Estimates for ideal, clean interfaces

orthorhombic IrGe(011) deposited on rhombohedral PdCoO₂(0001)
functional: estimated r2SCAN+rVV10
work of separation per unit area: 3.95 J/m2

cubic InP(110) deposited on tetragonal MgH₂(110)
functional: estimated r2SCAN+rVV10
work of separation per unit area: 0.55 J/m2

orthorhombic HfGe₂(021) deposited on rhombohedral Ge₄As₂Te₇(0001)
functional: estimated r2SCAN+rVV10
remark: this method failed a lab check: work of separation
work of separation per unit area: 0.52 J/m2

P63/mmc RhTe(10-10) on I-42d AgGaS2(101)
functional: estimated r2SCAN+rVV10
remark: this method failed a lab check: work of separation
work of separation per unit area: 0.49 J/m2

cubic Ag(100) deposited on HfO₂(100) (Pca2₁)
functional: estimated r2SCAN+rVV10
remark: this method failed a lab check: work of separation
work of separation per unit area: 0.7 J/m2

Fm-3m RbH(110) on Pmc21 InGaN2(100) [wurtzite (11-20)]
functional: estimated r2SCAN+rVV10
work of separation per unit area: 1.2 J/m2

tetragonal FePt(101) deposited on hexagonal TaSi₂(101̄0)
functional: estimated r2SCAN+rVV10
work of separation per unit area: 3.54 J/m2

Fm-3m Cu(111) on R-3m RbLaSe2(10-14)
functional: estimated r2SCAN+rVV10
remark: this method failed a lab check: work of separation
work of separation per unit area: 0.87 J/m2